Surrogate-model predictions

Within surrogate HSE06, La on Ga's site next to Te on O's site in β-Ga2O3 is found to have an energy released by the reaction La_Ga(0) + Te_O(+2) → La_Ga–Te_O(+2) of 0.53 eV.
Within ML-estimated HSE06, the Ga_O-Mn_Sr complex in tetragonal SrTiO3 is found to have a binding energy at E_F = the host's own trapped hole's level of 0.51 eV.
Sodium at a hafnium site next to silicon at a hafnium site in HfO2 (space group Pca21) was studied in surrogate HSE06, where its binding energy (positive if they attract) (Na_Hf(-1) + Si_Hf(0) → Na_Hf–Si_Hf(-1)) equals 1.45 eV.
Within ML-estimated HSE06, Cu at an interstitial site with an empty As lattice site as its nearest neighbour in zinc-blende AlAs is found to have a Fermi-level-dependent binding energy at the valence band's top of 0.1 eV.
A single Be atom replacing Zn next to Te at a site normally held by O in wurtzite ZnO was studied in ML-predicted HSE06, where its pair binding energy (Be_Zn(+1) + Te_O(+2) → Be_Zn–Te_O(+3)) equals 1.17 eV.
The nearest-neighbour pair of La substituting for In and Ta at a site normally held by In in bixbyite In2O3 was studied in ML-estimated HSE06, where its binding energy evaluated at mid-gap equals 0.18 eV.
Within ML-predicted HSE06, the nearest-neighbour pair of the Ti monovacancy and the Si_Ti substitutional defect in anatase TiO2 (space group I41/amd) is found to have a binding energy (positive if they attract) (Fermi level at mid-gap) of 0.56 eV.
Vanadium (V, which isn't a vacancy) on C's site next to interstitial H in 4H-SiC (space group P63mc) was studied in estimated hybrid DFT (HSE06), where its binding energy (positive if they attract) (vanadium_C(+1) + H_i(-1) → vanadium_C–H_i(0)) equals 1.61 eV.
Within ML-estimated HSE06, Ga on B's site next to Si on As's site in zinc-blende BAs is found to have a binding energy (positive if they attract) (Fermi level at the conduction band's bottom) of -0.1 eV.
A single N interstitial and interstitial Na side by side in hexagonal La2O3 was studied in ML-predicted HSE06, where its fixed-charge binding energy (q = +3) equals -0.05 eV.
Within ML-predicted HSE, the complex formed by a vanadium interstitial and silicon replacing zirconium in m-zirconium dioxide is found to have an E_bind (neutral pair from neutral constituents, isolated defects minus complex) of 1.18 eV.
Within ML-HSE06, a complex of a Mo atom occupying an Al site and interstitial C in α-Al2O3 (space group R-3c) is found to have a binding energy for all-neutral constituents of 1.71 eV.